rhombohedral Bi₂MgSiO₆ (space group R3) | ML-r²SCAN | electron mass (in the ab plane) 0.6 m_e
tetragonal CaLaFe₅Ga₂ (space group P4/mmm) | ML-r²SCAN | resistivity times mean free path along worst axis 30 ×10⁻¹⁶ Ω m²